Estimates for ideal, clean interfaces

Within ML-r²SCAN+rVV10, hexagonal BeO(11-20) on orthorhombic CrSBr(001) is found to have an interface separation energy of 0.24 J m⁻².

hexagonal NiSb(10-10) on cubic ScB12(110) was studied in ML-r²SCAN+rVV10, where its interface separation energy equals 1.66 J m⁻².

Within ML-r²SCAN+rVV10, rhombohedral ZnSnF6(01-12) on rhombohedral LaAlO3(11-20) is found to have an interface separation energy of 1.36 J m⁻².

bcc Na(100) on monoclinic ZnWO4(010) was studied in ML-r²SCAN+rVV10 (remark: this method failed a lab check: work of separation), where its interface separation energy equals 0.7 J m⁻².

Within ML-r²SCAN+rVV10, λ-LaBO3(100) on monoclinic Gd3BiO3(20-1) is found to have an interface separation energy of 1.55 J m⁻².

Within ML-r²SCAN+rVV10, trigonal CaZn2As2(10-11) on trigonal Nd2O2Se(01-11) is found to have an interface separation energy of 1.05 J m⁻².

Within ML-r²SCAN+rVV10, a film of Na(110) on MgF2(110) (remark: this method failed a lab check: a work of adhesion's change between two substrates) is found to have a work of interfacial separation per unit area of 0.5 J m⁻².

Within ML-r²SCAN+rVV10, cubic LuMg(100) on tetragonal InGaP2(001) [zincblende (100)] (remark: this method failed a lab check: work of separation) is found to have an interface separation energy of 3.04 J m⁻².